In place of calculations or measurements, all entries below give a machine-learned model's estimate of what the named method would yield. Some random noise has been added.

This section concerns the NiAl (110)/WSi-terminated W5Si3-type W₅Si₃ (110) interface with 0.25 ML of Mg (remark: not checked against measurements), whose work of separation in ML-predicted r2SCAN meta-GGA is 1.52 J/m^2.
The relaxed adhesion energy (work per area to split the interface, minimized over which surface keeps the impurity) obtained with ML-predicted r2SCAN+rVV10 for the Rh (111)/cubic perovskite-type KTaO₃ (110) interface after the addition of 10.4 F atoms per square nanometre (remark: this method failed a lab check: a work of adhesion's change between two substrates) is 1.62 J/m^2.
Checked the ML-predicted r2SCAN meta-GGA relaxed work of separation (cost per unit area of detaching the film, with the impurity on the more favourable face) for Cr (110)/rock salt-type VC (110) with Ti at 0.17 monolayer coverage between film and substrate (remark: not checked against measurements) and got 4.0 J/m^2.
For the film-substrate work of separation (including relaxation, with the impurity remaining on the surface where it is more stable) of the In (101)/orthorhombic perovskite-type YAlO₃ (100) interface after the addition of 4.4e14 N atoms per square centimetre (remark: this method failed a lab check: a work of adhesion's change between two substrates), ML-predicted r2SCAN+rVV10 yields 1.0 J/m^2.
When In (101) on fluorite-type CeO₂ (111) with H impurities at 1.1e15 cm⁻² between them (remark: this method failed a lab check: a work of adhesion's change between two substrates) is treated with ML-predicted r2SCAN+rVV10, the relaxed work of separation (cost per unit area of detaching the film, with the impurity on the more favourable face) is 0.6 J/m^2.
For the work of separation after relaxation of Ag (001) deposited over Cl at 6.1 atoms per nm² on ruthenium diboride-type RuB₂ (110) (remark: not checked against measurements), ML-predicted r2SCAN meta-GGA yields 0.2 J/m^2.
The ML-predicted r2SCAN meta-GGA result for the film-substrate work of separation (including relaxation, with the impurity remaining on the surface where it is more stable) of the Rh (001)-on-fluorite-type CaF₂ (111) interface carrying O at a dose of 1.1e15 cm^-2 (remark: not checked against measurements) is about 0.24 J/m^2.
